Machine-learning estimates.

ML-r²SCAN+rVV10 with HSE06 band edges run on KMgTmSe3 [Cm], missing Tm atom (v_Tm), at the allowed chemical potentials that minimize its formation energy (remark: further charges may be stable) finished: formation energy with Fermi level in mid gap = 1.4 eV
an ML model of the study of a defect (r²SCAN+rVV10, against HSE06's band edges, with one trapped carrier's self-interaction removed) run on Al2GeS [I-42d], Mg on Al's site (remark: further charges may be stable) finished: defect's formation energy in mid-gap, under the growth that favours it = 1.5 eV
ML-DFT (r2SCAN) run on a-HfO2 with an IrTa overlayer (remark: a learned potential made the glass) finished: unrelaxed work of separation = 3.5 J/m²
ML-DFT (r2SCAN) run on PdS [P42/m], neutral S vacancy, S-rich finished: formation energy = 2.9 eV
ML-hybrid DFT (HSE06) run on MgGe2Si2 [P-4m2] finished: predicted band gap = 0.3 eV
ML-DFT (r2SCAN) run on ordered Zr0.25Ti0.75O2 [P2] finished: electronic permittivity by r2SCAN = 6.1
ML-DFT (r2SCAN) run on BeMnO3 [R-3] finished: shear modulus = 125 GPa
an ML model of a learned potential run on amorphous scandium silicon oxynitride (Si/(Sc+Si) = 0.38, N/(N+O) = 0.22) finished: density = 3.4 g/cm³
ML-r²SCAN, quasi-harmonic to first order run on Ti2Pd2Ge3 [Cmcm] finished: mean linear thermal expansion at 300 K by r2SCAN = 13 10⁻⁶/K
ML-DFT (r2SCAN) run on LaHo2BTe4O14 [C2/c], (110) surface (remark: 4f levels left out) finished: ionization potential = 6.3 eV
ML-DFT (r2SCAN) run on amorphous SiO2/HfO2 with a mixed-oxide dipole layer (75% Ag, 25% Rb) (remark: a learned potential made the glass; this method failed a lab check; the HfO2 is largely crystalline) finished: threshold shift = -1.29 V
ML-DFT (r2SCAN) run on face-centered cubic rhodium metal, isolated S impurity finished: heat of solution from its element = 1.1 eV
ML-HSEsol run on HgI2Cl4 [Imma] finished: electronic permittivity = 4.2
ML-DFT (r2SCAN) run on HoCr4Al8 [I4/mmm], (100) surface finished: adsorption energy of O by r2SCAN = -2.4 eV
ML-DFT (r2SCAN) run on a-Sn0.69Zn0.17Si0.14O1.83 (remark: a learned potential made the glass) finished: static dielectric constant = 13
ML-DFT (r2SCAN) run on Ga3B2As5Se5 [Pnma] (remark: without LO-TO splitting) finished: highest zone-center phonon frequency = 825 cm⁻¹
ML-r²SCAN+rVV10 with HSE06 band edges run on K(110) on AlF3(11−20) (rhombohedral trifluoride structure) finished: electron barrier = 1.2 eV
ML-DFT (r2SCAN) run on Na3ScW2O10 [P-1] finished: formation energy = -2.3 eV per atom
ML-r²SCAN+rVV10 with HSE06 band edges run on AgGaS2(101) [I-42d]/Ge(100) [Fd-3m] heterostructure finished: valence offset (film less substrate) = -1.4 eV
ML-DFT (r2SCAN) run on RbKMgH4 [Cmcm] finished: mean electron effective mass = 0.6 electron masses
ML-DFT (r2SCAN) run on Ba6Sc3Ag3S4O8 [P4mm] finished: predicted band gap = 2.2 eV
ML-DFT (r2SCAN) run on MgRh/ZnO(000-1) interface finished: interface energy = -0.3 J/m²
ML-r²SCAN+rVV10 run on a-As0.81Sb0.19 (remark: a learned potential made the glass) finished: Young's modulus = 30 GPa
an ML model of a learned potential run on a-Ga0.07Ge0.24Se0.41S0.28 finished: density = 3.5 g/cm³